Approximate values from a learned model for materials that may not exist (not first-principles results):

According to ML-r²SCAN+D3, Si30Sb31S39 glass (remark: a learned potential made the glass) has a formation energy of -0.24 eV/atom.
According to ML-r²SCAN+rVV10, amorphous W24S76 (remark: a learned potential made the glass) has an elastic modulus (E) of 27.6 GPa.
According to ML-r²SCAN+rVV10, the Ti2N (110) (anti-rutile structure)/Cr (110) interface (remark: this method failed a lab check) has a separation work of 3.31 J/m2.
At the ML-r2SCAN meta-GGA level, chromium tin sulfide (CrSnS2) (No. 12) shows a formation enthalpy of -0.68 eV/atom.
According to ML-r²SCAN+U, the (101) face of copper titanium oxide (CuTi2O5) (No. 63) has a valence band maximum below the vacuum level of 6.65 eV.
According to an ML model of a dielectric-dependent hybrid + SOC, the Sr0.5Ba0.5TiO3/BaGe0.25Hf0.75O3 interface, strained to BaSnO3 (001) (remark: this method failed a lab check) has a CBM of the second layer relative to the first layer of 2.23 eV.
At the ML-r²SCAN+rVV10 with HSE06 band edges level, the CaTe (100)/SrV2O6 (100) heterojunction shows a VBM of the film relative to the substrate of 3.99 eV.
At the ML-r2SCAN meta-GGA level, Nb3Bi on amorphous HfO2 (remark: a learned potential made the glass) shows a rigid work of separation of 0.83 J/m2.
At the ML-r2SCAN meta-GGA level, the K-Ca-Pd compound KCa4Pd15 (No. 123) shows a bulk modulus B of 99 GPa.
According to ML-r²SCAN+U, the (10-10) face of V2In6PO12 (No. 147) has a valence band maximum below the vacuum level of 4.94 eV.
At the ML-r2SCAN meta-GGA level, the a-ZrO2–Rh3Re interface (remark: a learned potential made the glass) shows a rigid work of separation of 1.78 J/m2.
According to ML-r²SCAN with HSE06 band edges, a lanthanum substitutional on calcium in calcium bismuth vanadium oxide (CaBi6V4O20) (No. 2) (in the growth environment that most promotes this defect) (remark: further charges may be stable) has a midgap formation energy of -0.69 eV.
According to ML-r2SCAN meta-GGA, V2Mn6Ru16CuAl6Si (No. 225) has a predicted band gap Eg of 0.00 eV.
At the ML-HSE06 + SOC level, In0.9375Al0.0625As0.875Sb0.125/Al0.4375Ga0.5625As0.5Sb0.5 on In0.9375Ga0.0625As(001) (remark: this method failed a lab check) shows a CBM of the second layer relative to the first layer of 0.84 eV.
At the ML-r2SCAN meta-GGA level, the (02-21) face of yttrium strontium titanium oxide (Y2SrTiO6) (No. 148) shows a surface energy per unit area of 1.01 J/m2.
At the ML-r2SCAN meta-GGA level, an amorphous SiO2/HfO2 stack with an oxide layer whose cations are 75% vanadium and 25% polonium (remark: a learned potential made the glass; this method failed a lab check; the HfO2 is largely crystalline) shows a Vth shift of -0.601 V.